Surrogate-model predictions

ML-estimated r2SCAN+rVV10 run on cubic YMg(100) grown on cubic MgAg(110) finished: work of separation = 1.9 J/m²
ML-estimated r2SCAN+rVV10 run on Fm-3m Al(111) on C2/m Pt3Si(11-1) finished: work of separation = 3.7 J/m²
ML-estimated r2SCAN+rVV10 run on tetragonal NbP(001) grown on tetragonal AgYTe2(001) (remark: this method failed a lab check: work of separation) finished: work of separation = 1.8 J/m²
ML-estimated r2SCAN+rVV10 run on rock-salt MgO(100) grown on orthorhombic PbCl2(101) finished: work of separation = 0.3 J/m²
ML-estimated r2SCAN+rVV10 run on rhombohedral CuAlO2(01-12) grown on cubic C(110) finished: work of separation = 1.6 J/m²
ML-estimated r2SCAN+rVV10 run on Pm-3m MgPd(110) on C2/m Hf2Te(001) finished: work of separation = 1.5 J/m²
ML-estimated r2SCAN+rVV10 run on P63/mmc PdTe(10-10) on P4/nmm NaMgAs(101) (remark: this method failed a lab check: work of separation) finished: work of separation = 0.7 J/m²
ML-estimated r2SCAN+rVV10 run on cubic Ni3Ge(111) grown on cubic MgAu(111) finished: work of separation = 2.4 J/m²
ML-estimated r2SCAN+rVV10 run on tetragonal CuAl2(101) grown on cubic RhSi(100) finished: work of separation = 2.8 J/m²
ML-estimated r2SCAN+rVV10 run on P63/mmc Mo2GaC(0001) on Pnma GeSe(001) (remark: this method failed a lab check: work of separation) finished: work of separation = 2.9 J/m²
ML-estimated r2SCAN+rVV10 run on cubic ZrRu(110) grown on orthorhombic YGe(010) finished: work of separation = 2.9 J/m²
ML-estimated r2SCAN+rVV10 run on Fm-3m AcH2(111) on Fm-3m Co2FeAl(110) finished: work of separation = 2.1 J/m²
ML-estimated r2SCAN+rVV10 run on cubic HfC(100) grown on trigonal MgO2H2(0001) (remark: this method failed a lab check: work of separation) finished: work of separation = 0.6 J/m²
ML-estimated r2SCAN+rVV10 run on half-Heusler ZrCoBi(110) grown on monoclinic AlNbO4(110) finished: work of separation = 1.6 J/m²
ML-estimated r2SCAN+rVV10 run on hexagonal Mg(10-10) grown on trigonal Ta2C(0001) finished: work of separation = 3.2 J/m²
ML-estimated r2SCAN+rVV10 run on L21 Co2FeAl(111) grown on rhombohedral PdCoO2(01-12) finished: work of separation = 2.7 J/m²
ML-estimated r2SCAN+rVV10 run on cubic Ag2O(110) grown on cubic CdTe(110) finished: work of separation = 1.2 J/m²
ML-estimated r2SCAN+rVV10 run on I4/mmm WSi2(101) on R-3m UO2F2(0001) (remark: this method failed a lab check: work of separation) finished: work of separation = 0.7 J/m²
ML-estimated r2SCAN+rVV10 run on anti-ThCr2Si2-type Gd2BiO2(101) grown on L12 VRh3(100) finished: work of separation = 2.5 J/m²
ML-estimated r2SCAN+rVV10 run on SiC(110) [F-43m] grown on tetragonal Ca4As2O(001) finished: work of separation = 1.8 J/m²
ML-estimated r2SCAN+rVV10 run on trigonal Li2CeP2(0001) grown on trigonal MgCl2(0001) finished: work of separation = 0.2 J/m²
ML-estimated r2SCAN+rVV10 run on monoclinic Pt3Si(110) grown on cubic LaSb(100) finished: work of separation = 2.2 J/m²
ML-estimated r2SCAN+rVV10 run on Li(110)/Ni2Si(210) stack (remark: this method has passed no lab check, and failed one on pairs that react) finished: work of separation = 2.3 J/m²
ML-estimated r2SCAN+rVV10 run on α-CdP2(110) grown on orthorhombic CaCl2(110) finished: work of separation = 0.3 J/m²
ML-estimated r2SCAN+rVV10 run on cubic ScPd3(111) grown on trigonal La2O2S(0001) (remark: this method failed a lab check: work of separation) finished: work of separation = 1.3 J/m²
ML-estimated r2SCAN+rVV10 run on tetragonal WSi2(001) grown on hexagonal TlInS2(0001) (remark: this method failed a lab check: work of separation) finished: work of separation = 0.5 J/m²
ML-estimated r2SCAN+rVV10 run on CsCl-type NdCd(111) grown on hexagonal BeO(0001)A (remark: this method failed a lab check: work of separation) finished: work of separation = 2.2 J/m²
ML-estimated r2SCAN+rVV10 run on tetragonal SnO(001) grown on tetragonal CaMoO4(101) finished: work of separation = 0.3 J/m²
ML-estimated r2SCAN+rVV10 run on Cu(001) on PtSi(011) (MnP structure) (remark: this method has passed no lab check, and failed one on pairs that react) finished: work of separation = 2.9 J/m²
ML-estimated r2SCAN+rVV10 run on Fd-3m MgSc2S4(110) on Pnma NaMgF3(001) finished: work of separation = 0.7 J/m²
ML-estimated r2SCAN+rVV10 run on monoclinic TaSe3(001) grown on orthorhombic Cu2GeTe3(121) finished: work of separation = 0.5 J/m²
ML-estimated r2SCAN+rVV10 run on Cmcm BaCu4S3(011) on R-3m KLuS2(10-14) finished: work of separation = 0.9 J/m²